Surrogate-model predictions

tetragonal CrO2(101)/trigonal SrMg2As2(0001) stack / ML-r2SCAN+rVV10 (remark: this method failed a lab check: work of separation) / work of separation: 1.54 J/m²
Pnma NiSi(111) on P-6m2 LiPd(10-10) / ML-r2SCAN+rVV10 / work of separation: 3.33 J/m²
cubic YAg(111)/cubic Nb3Sn(111) stack / ML-r2SCAN+rVV10 / work of separation: 2.71 J/m²
cubic Na2Se(111)/orthorhombic BaTiO3(010) stack / ML-r2SCAN+rVV10 / work of separation: 0.43 J/m²
hexagonal Nb3Se4(11-20)/TiSi2(010) [Cmcm] stack / ML-r2SCAN+rVV10 / work of separation: 1.94 J/m²
cubic Mo3Ge(100)/hexagonal Ti5Si3(10-10) stack / ML-r2SCAN+rVV10 / work of separation: 4.33 J/m²
cubic Ag2O(110)/cubic HgF2(110) stack / ML-r2SCAN+rVV10 / work of separation: 1.1 J/m²
rhombohedral MgTiO3(0001)/rhombohedral InF3(0001) stack / ML-r2SCAN+rVV10 / work of separation: 1.62 J/m²
tetragonal CdSiAs2(110)/tetragonal Cu2ZnGeSe4(101) stack / ML-r2SCAN+rVV10 / work of separation: 0.74 J/m²
Nb(110) on Nb-ended NbB2(0001) (aluminium diboride structure) / ML-r2SCAN+rVV10 (remark: this method has passed no lab check, and failed one on pairs that react) / work of separation: 5.19 J/m²
Im-3m W(111) on Fm-3m Pd(110) / ML-r2SCAN+rVV10 / work of separation: 5.59 J/m²
orthorhombic Ga(001)/cubic RuTe2(111) stack / ML-r2SCAN+rVV10 (remark: this method failed a lab check: work of separation) / work of separation: 1.77 J/m²
monoclinic HfTe3(001)/cubic ScPt(111) stack / ML-r2SCAN+rVV10 / work of separation: 1.51 J/m²
TiO2(110) [P42/mnm]/trigonal MgAl2C2(0001) stack / ML-r2SCAN+rVV10 / work of separation: 1.12 J/m²
Al(001)/AlF3(01−12) (rhombohedral trifluoride structure) stack / ML-r2SCAN+rVV10 (remark: this method failed a lab check: a work of adhesion's change between two substrates) / work of separation: 0.36 J/m²
Im-3m Cr(110) on Pbcn Mo2C(101) / ML-r2SCAN+rVV10 / work of separation: 4.14 J/m²
Pm-3n W(100) on P4/mbm YB4(001) / ML-r2SCAN+rVV10 / work of separation: 5.24 J/m²
Pm-3m YAg(110) on Pnma ZrGe(001) / ML-r2SCAN+rVV10 / work of separation: 2.17 J/m²
P-31m Ta2N(11-2-1) on I4/mmm TiH2(101) / ML-r2SCAN+rVV10 / work of separation: 3.3 J/m²
cubic Ag(110)/tetragonal InGaSb2(100) [zincblende (110)] stack / ML-r2SCAN+rVV10 (remark: this method failed a lab check: work of separation) / work of separation: 1.22 J/m²
Pm-3m Mg3NF3(100) on P-3m1 BaMg2Bi2(0001) / ML-r2SCAN+rVV10 / work of separation: 0.83 J/m²
tetragonal In(101)/trigonal Ba5Nb4O15(0001) stack / ML-r2SCAN+rVV10 (remark: this method failed a lab check: work of separation) / work of separation: 0.48 J/m²
cubic CoSi2(111)/cubic KCl(100) stack / ML-r2SCAN+rVV10 (remark: this method failed a lab check: work of separation) / work of separation: 0.39 J/m²
cubic MgO(100)/orthorhombic KAuO2(011) stack / ML-r2SCAN+rVV10 / work of separation: 0.76 J/m²
cubic ThRh3(110)/cubic Sc4C3(110) stack / ML-r2SCAN+rVV10 (remark: this method failed a lab check: work of separation) / work of separation: 3.89 J/m²
V(110)/LaGaO3(010) (orthorhombic perovskite structure) stack / ML-r2SCAN+rVV10 (remark: this method failed a lab check: a work of adhesion's change between two substrates) / work of separation: 4.13 J/m²
hexagonal Zr5Ge3(0001)/tetragonal WSi2(110) stack / ML-r2SCAN+rVV10 / work of separation: 3.53 J/m²
hexagonal HfB2(10-11)/orthorhombic Li3PO4(101) stack / ML-r2SCAN+rVV10 (remark: this method failed a lab check: work of separation) / work of separation: 0.81 J/m²
cubic MgSc2S4(110)/rhombohedral MnTiO3(10-14) stack / ML-r2SCAN+rVV10 / work of separation: 1.13 J/m²
W(110) on HfO2(100) (polar orthorhombic hafnia structure) / ML-r2SCAN+rVV10 (remark: this method failed a lab check: a work of adhesion's change between two substrates) / work of separation: 2.15 J/m²
Cmcm CaTi2O4(010) on Pnma Nb2C(100) / ML-r2SCAN+rVV10 / work of separation: 2.75 J/m²
tetragonal AlInAs2(001) [zincblende (100)]/tetragonal ZnSnAs2(100) stack / ML-r2SCAN+rVV10 / work of separation: 1.99 J/m²